Values estimated by a neural network

amorphous As5S87Se8 by ML-r2SCAN+rVV10 (remark: a learned potential made the glass) => density 2.29 g/cm³
amorphous Ta$_{0.53}$La$_{0.27}$Nb$_{0.2}$O$_{2.23}$ by ML-r2SCAN+rVV10 (remark: a learned potential made the glass) => density 6.76 g/cm³
amorphous Sn$_{0.88}$Ge$_{0.1}$Ga$_{0.02}$O$_{1.99}$ by ML-r2SCAN+rVV10 (remark: a learned potential made the glass) => density 6.36 g/cm³
amorphous Y49Si43Zr8 oxide by ML-r2SCAN+rVV10 (remark: a learned potential made the glass) => density 4.13 g/cm³
amorphous Ca$_{0.69}$Ga$_{0.31}$O$_{1.15}$ by ML-r2SCAN+rVV10 (remark: a learned potential made the glass) => density 3.64 g/cm³
amorphous Sb13Te32P55 by ML-r2SCAN+rVV10 (remark: a learned potential made the glass) => density 4.47 g/cm³
amorphous Zr17N70Bi13 by ML-r2SCAN (remark: a learned potential made the glass) => density 6.08 g/cm³
amorphous aluminum boron titanium oxynitride (B/(Al+B+Ti) = 0.24, Ti/(Al+B+Ti) = 0.14, N/(N+O) = 0.43) by ML-r2SCAN+rVV10 (remark: a learned potential made the glass) => density 3.05 g/cm³
amorphous Si$_{0.45}$Hf$_{0.31}$Na$_{0.24}$O$_{1.64}$ by ML-r2SCAN+rVV10 (remark: a learned potential made the glass) => density 4.56 g/cm³
amorphous La50Hf36Si14 oxynitride with 42% N by ML-r2SCAN+rVV10 (remark: a learned potential made the glass) => density 7.09 g/cm³
amorphous Sn$_{0.46}$Ge$_{0.35}$Al$_{0.19}$O$_{1.9}$ by ML-r2SCAN+rVV10 (remark: a learned potential made the glass) => density 5.30 g/cm³
amorphous Y37Zr28Fe27Al8 oxide by ML-r2SCAN+rVV10 (remark: a learned potential made the glass) => density 5.14 g/cm³